Surrogate-model predictions

Task: estimate the ML-HSE06 result for a vacancy on the oxygen sublattice complexed with a manganese interstitial (V(O)–Mn(i)) in beta-Ga2O3 (remark: shallow levels aren't counted).
Answer: E_CBM - E(+1/0) 0.56 eV

Task: estimate the estimated HSE06 result for cadmium incorporated on the gallium sublattice complexed with fluorine incorporated on the phosphorus sublattice (Cd(Ga)–F(P)) in cubic GaP.
Answer: complex binding energy (positive = bound) for neutral pair from neutral constituents 2.28 eV